| Crystal | Functional | Energy per unit area to separate the interface into unrelaxed slabs [J m⁻²] |
|---|---|---|
| monolayer phosphorene on NbSe2 | ML-r²SCAN+rVV10 | 0.31 |
| Co(0001)/monolayer phosphorene contact | ML-r²SCAN+rVV10 | 3.27 |
| monolayer SnS on NiSi2(111) | ML-r²SCAN+rVV10 | 0.92 |
| monolayer MoSi2N4 on Ga(010) | ML-r²SCAN+rVV10 | 0.25 |
| NbN(100)/monolayer MoSSe (S side down) contact | ML-r²SCAN+rVV10 | 1.33 |
| monolayer GaTe on Re(10-10) | ML-r²SCAN+rVV10 | 1.98 |
| TiC(100)/monolayer h-BN contact | ML-r²SCAN+rVV10 | 0.40 |
| monolayer GaSe on PdBi2 | ML-r²SCAN+rVV10 | 0.27 |
| monolayer SnSe on Au(100) | ML-r²SCAN+rVV10 | 1.02 |
| monolayer PtSe2 on ZrC(100) | ML-r²SCAN+rVV10 | 0.78 |
| NiTe2/monolayer WSSe (S side down) contact | ML-r²SCAN+rVV10 | 0.29 |
| monolayer ZrS3 on Al(110) | ML-r²SCAN+rVV10 | 1.38 |
| Nb(110)/monolayer MoSe2 contact | ML-r²SCAN+rVV10 | 1.70 |
| monolayer α-In2Se3 (tetrahedral In down) on Ag(110) | ML-r²SCAN+rVV10 | 0.60 |
| Rh(110)/monolayer WSe2 contact | ML-r²SCAN+rVV10 | 1.39 |
| Rh(100)/monolayer Bi2Se3 contact | ML-r²SCAN+rVV10 | 3.67 |